Learned estimates of DFT results for real and hypothetical materials (not simulated directly):

With ML-r²SCAN, we obtain for the (010) surface of NiZrWN4 (space group P-1) a valence band maximum below the vacuum level of 5.32 eV.
Calculations on the (101) surface of Na3Cu3P2 (space group I41/a) with ML-r²SCAN yield a valence band maximum below the vacuum level of 2.92 eV.
With ML-r²SCAN, we obtain for the (100) surface of C8H7KO2Se (space group P21/c) a valence band maximum below the vacuum level of 4.47 eV.
With ML-r²SCAN, we obtain for the (11-20) surface of K3SbS4 (space group R3c) a valence band maximum below the vacuum level of 4.41 eV.
Calculations on a (110) slab of monoclinic Cd2Se3O (space group P21, #4) with ML-r²SCAN yield a valence band maximum below the vacuum level of 5.28 eV.
With ML-r2SCAN+rVV10, we obtain for a (111) slab of triclinic AgCrO4 (space group P-1, #2) a valence band maximum below the vacuum level of 7.44 eV.
Calculations on a (110) slab of tetragonal AgCuI2 (space group I-42d, #122) with ML-r2SCAN+rVV10 yield a valence band maximum below the vacuum level of 5.39 eV.
With ML-r²SCAN, we obtain for a (100) slab of monoclinic CaPtO3 (space group P21/m, #11) a valence band maximum below the vacuum level of 3.71 eV.
With ML-r2SCAN+rVV10, we obtain for a (010) slab of orthorhombic PdSe8Cl2 (space group Pbca, #61) a valence band maximum below the vacuum level of 5.98 eV.
With ML-r2SCAN+rVV10, we obtain for a (0001) slab of rhombohedral La6O8Se (space group R-3, #148) a valence band maximum below the vacuum level of 4.89 eV.
With ML-r2SCAN+U, we obtain for a (001) slab of kusachiite (bismuth cuprate) a valence band maximum below the vacuum level of 4.96 eV.
With ML-r2SCAN+rVV10, we obtain for a (001) slab of monoclinic MnAsSe3 (space group C2/m, #12) a valence band maximum below the vacuum level of 5.65 eV.
With ML-r²SCAN, we obtain for a (100) slab of monoclinic SiCCl3H3 (space group P21/c, #14) a valence band maximum below the vacuum level of 7.54 eV.
Calculations on a (010) slab of orthorhombic MgBe3S4 (space group Pmn21, #31) with ML-r²SCAN yield a valence band maximum below the vacuum level of 6.70 eV.
With ML-r2SCAN+D4, we obtain for a (001) slab of monoclinic sulfurous anhydride (SO2) (space group P21/c, #14) a valence band maximum below the vacuum level of 7.76 eV.
With ML-r2SCAN+rVV10, we obtain for a (001) slab of tetragonal Rb2Te2N (space group P-421m, #113) a valence band maximum below the vacuum level of 3.39 eV.
With ML-r²SCAN, we obtain for a (201) slab of tetragonal Ni4OF6 (space group P42/nmc, #137) a valence band maximum below the vacuum level of 6.21 eV.
With ML-r²SCAN, we obtain for a (010) slab of monoclinic tricesium hexafluoroscandate (Cs3ScF6) (space group P21/c, #14) a valence band maximum below the vacuum level of 7.07 eV.
Calculations on a (100) slab of orthorhombic diyttrium triselenide (Y2Se3) (space group Fddd, #70) with ML-r2SCAN+rVV10 yield a valence band maximum below the vacuum level of 5.45 eV.
Calculations on the (211) surface of Ca2HfTiO6 (space group I23) with ML-r²SCAN yield a valence band maximum below the vacuum level of 6.03 eV.
Calculations on a (130) slab of tetragonal TiO3 (space group I4/m, #87) with ML-r2SCAN+rVV10 yield a valence band maximum below the vacuum level of 7.20 eV.
Calculations on a (0001) slab of rhombohedral Mg2NI (space group R-3m, #166) with ML-r2SCAN+rVV10 yield a valence band maximum below the vacuum level of 5.64 eV.
With ML-r²SCAN, we obtain for a (100) slab of cubic ordered Ga0.75Al0.25As (space group P-43m, #215) a valence band maximum below the vacuum level of 5.14 eV.
Calculations on a (111) slab of cubic Sc3YO6 (space group Ia-3, #206) with ML-r²SCAN yield a valence band maximum below the vacuum level of 6.07 eV.